Machine-learning estimates for possibly hypothetical materials (not first-principles results)

When tetragonal V<sub>2</sub>GeAs<sub>3</sub> (space group P-4m2) is calculated with ML-r²SCAN, the magnetisation is 0.011 T.

We ran ML-r²SCAN on IrAuB (space group Fddd) and found that its magnetisation is 0.011 T.